Machine-learning estimates, not calculations

The nearest-neighbour configuration of an extra K atom between lattice sites and one As atom in place of a host Si atom in α-quartz SiO2 was studied in ML-estimated HSE06, where its binding energy (positive if they attract) (As_Si(+1) + K_i(+1) → As_Si–K_i(+2)) equals -1.13 eV.
Within ML-estimated HSE06, a complex of copper in place of one aluminum atom and interstitial hydrogen in theta-Al2O3 is found to have a reaction energy gain for Cu_Al(-2) + H_i(+1) → Cu_Al–H_i(-1) of 2.14 eV.
A nearest-neighbor pair of Sr on the Hf site and substitutional As on the Hf sublattice in baddeleyite-type HfO2 was studied in surrogate HSE06, where its binding energy of the -5 complex equals -0.87 eV.
The nearest-neighbour pair of Cl at an interstitial site and F at a site normally held by C in 4H-SiC was studied in ML-HSE06, where its charge-conserving binding energy for F_C(+1) + Cl_i(+1) → F_C–Cl_i(+2) equals 2.21 eV.
Within ML-estimated HSE06, As on Ga's site next to a vacancy of Ga in wurtzite GaN [P63mc] (remark: shallow levels aren't counted) is found to have a 0/-1 level below the conduction band minimum of 1.58 eV.
Within ML-predicted HSE06, one Lu atom in place of a host Y atom paired with Li on the Y sublattice at nearest-neighbour distance in bixbyite Y2O3 is found to have a binding energy of the complex formed via Li_Y(+1) + Lu_Y(0) → Li_Y–Lu_Y(+1) of 0.31 eV.
The Br-on-Te substitution in the first coordination shell of Ga on the Cd sublattice in zinc-blende CdTe [F-43m] was studied in ML-predicted HSE06, where its fixed-charge binding energy for Br_Te(+1) + Ga_Cd(+1) + 2 e⁻ → Br_Te–Ga_Cd(0) equals -0.04 eV.
Within estimated HSE06, a complex of aluminum replacing a zirconium atom and strontium at a hafnium site in Hf0.5Zr0.5O2 in hafnia's polar orthorhombic form, with Hf and Zr in alternate (001) planes is found to have a complex binding energy with E_F at the host's own trapped hole's level of 0.97 eV.
A complex of Y substituting for Ge and an interstitial N atom at nearest-neighbour separation in Ge-I was studied in ML-HSE06, where its stabilization energy of the pair in Y_Ge(-1) + N_i(0) → Y_Ge–N_i(-1) equals 0.6 eV.
Within ML-predicted HSE06, P on In's site next to Si on In's site in bixbyite In2O3 is found to have a binding energy with the Fermi level at the host's own trapped hole's level of 0.5 eV.
The 0 state of Ga atom at an interstitial site in C (diamond-cubic) was studied in ML-r2SCAN, where its migration barrier equals 3.15 eV.
Within surrogate HSE06, Co(i) with charge 0 in ZnTe [F-43m] (zinc-blende) is found to have a rate-limiting migration barrier of 0.31 eV.
Interstitial vanadium diffusion in ordered crystalline ZnGaInO4 [P2/m, monoclinic] (q=+3) was studied in ML-HSE06, where its migration barrier equals 1.11 eV.
Within ML-estimated r2SCAN, Zr interstitial [+2] in LaAlO3 (rhombohedral) is found to have a diffusion barrier of 1.99 eV.
Within estimated HSE06, the Hf_Al-Mo_Al complex in wurtzite AlN [P63mc] (remark: shallow levels aren't counted) is found to have a transition level below conduction band (+1/0) of 1.72 eV.